Estimates, from a fitted model

# ML-estimated forbidden gap [eV]; ML-estimated thermal conductivity [W m⁻¹ K⁻¹]; ML-estimated formation enthalpy per atom [eV/at.]; ML-estimated high-frequency relative permittivity; ML-estimated atomic volume [Å³]
Cs0.2Rb1.8SnBr6 (space group Fm-3m) is 2.9, 0.60, -1.5, 3.18, 34.3
Ba1.82Sr0.18ZnWO6 is 3.7, 2.72, -2.7, 4.36, 13.44
Zn0.6926Cd0.0214Ga0.195S is 3.3, 5.3, -1.0, 5.3, 20.1
WSe0.53Te1.47 is 0.79, 9.1, -0.26, 14.1, 24.1
Mg3Si1.99Ge0.01H4O9 (space group P31m) is 7.0, 6.5, -2.5, 2.40, 9.97
Cu0.0095Ag0.0005Bi2Te2S is 0.29, 0.81, -0.22, 24.0, 31.4
LiCuO0.95Se0.05 is 2.4, 2.86, -1.4, 4.72, 11.58
Sb1.85V0.15Se3 is 0.9, 0.76, -0.28, 15.8, 26.6
KLi0.1W1.9O6 is 3.4, 2.76, -2.3, 4.23, 14.21
Li2Zn0.92Fe0.08SnSe4 is 1.8, 2.95, -0.9, 5.5, 24.5
Al3Te2S2 is 2.8, 2.23, -1.0, 5.7, 26.9
Gd0.03La2.97InNiS7 is 1.8, 1.16, -1.8, 6.0, 23.2
H5O5Pb3 is 3.7, 2.09, -1.0, 4.03, 13.37
Nb2AgPS9.92Se0.08 is 1.7, 1.46, -0.61, 6.5, 22.7
LaNaTe2 is 2.3, 1.58, -1.6, 6.4, 34.3
GaSm4SbO9 is 3.9, 1.33, -3.1, 4.08, 14.68
Bi2FeClO4 is 1.9, 2.03, -1.4, 5.8, 15.78
MnTe1.2Se0.8 is 0.9, 1.73, -0.49, 13.4, 25.1
BaAg1.96Cu0.04GeS4 (space group I-42m) is 2.0, 0.59, -0.9, 5.8, 23.5
In0.7Ga0.4As0.6P0.3 is 0.9, 3.77, -0.34, 11.2, 25.0
La1.7Sm0.3Ge2Se7 is 1.6, 0.72, -1.2, 7.3, 27.1
Ba2PBr is 1.8, 1.38, -1.8, 5.2, 37.2
Pb2RbCl5 (space group I4/mcm) is 4.4, 0.468, -1.5, 3.91, 28.6
Mo2Ca3O9 is 3.8, 2.58, -2.7, 3.61, 13.88
V4Fe3K2H4O16 is 1.8, 2.70, -2.0, 4.02, 12.05
CuSbPbS2.05O0.95 is 1.4, 0.59, -0.65, 9.3, 20.7
CuInSe1.81Te0.19 is 0.9, 2.98, -0.50, 8.3, 24.7
Cu5Y3Eu3Se10 is 1.7, 1.41, -1.5, 7.8, 23.1
Co0.08DyFe0.92O3 (space group Pnma) is 2.0, 4.43, -2.8, 5.3, 11.31
KRh2F7 is 2.7, 2.24, -2.1, 3.13, 13.38
Cu1.82Bi0.18O is 2.1, 1.68, -0.58, 7.5, 13.67
CoTlSe2 is 0.51, 1.15, -0.36, 12.9, 22.0